Approximate values: calculated results with some random noise added.

Result for Be in place of Ge or Si at the interface of Ge on Si(111) (1.95×10¹⁴ per cm²), approximate hybrid DFT (HSE06) level, energy of segregation from the silicon interior to the interface: about -1.28 eV.
We consider the Al₀.₂₅Ga₀.₇₅As/GaAs(001) heterojunction with an interfacial C_As defect (1.56×10¹⁴/cm²), for which the approximate DFT (r2SCAN) energy to transfer the dopant from the Al₀.₂₅Ga₀.₇₅As interior to the interface is -0.03 eV.
For Tl substituting for Ge or Si at the Si₀.₇₅Ge₀.₂₅/Si(001) heterointerface (1.69×10¹⁴/cm²) (remark: the alloy is an ordered stand-in), the approximate DFT (r2SCAN) energy of segregation from the silicon interior to the interface is -0.17 eV.
The approximate DFT (r2SCAN) energy to transfer the dopant from the GaAs interior to the interface for a substitutional Sb impurity (As or P site) at the In₀.₅Ga₀.₅P/GaAs(001) interface (0.78×10¹⁴/cm²) is about -0.02 eV.
With approximate DFT (r2SCAN), the energy to transfer the dopant from the In₀.₅Ga₀.₅P interior to the interface for Mg in place of Ga or In at the interface of In0.5Ga0.5P on GaAs(001) (1.56×10¹⁴ per cm²) is about -0.1 eV.
Modelling the hydrogen interstitial defect at the interface formed by Si₀.₇₅Ge₀.₂₅ on the (110) face of silicon (0.6×10¹⁴/cm²) (remark: the alloy is an ordered stand-in) with approximate DFT (r2SCAN), one finds that the energy of segregation from the silicon interior to the interface is about 0.06 eV.
We report the approximate DFT (r2SCAN) energy of segregation from the silicon interior to the interface for the oxygen interstitial defect at the interface formed by Si₀.₅Ge₀.₅ on the (111) face of silicon (1.95×10¹⁴/cm²) (remark: the alloy is an ordered stand-in) as -0.35 eV.
Property: energy of segregation from the silicon interior to the interface; system: C in place of Ge or Si at the interface of Si on Si0.75Ge0.25(001) (0.41×10¹⁴ per cm²) (remark: the alloy is an ordered stand-in); approximate DFT (r2SCAN) value: -0.05 eV.
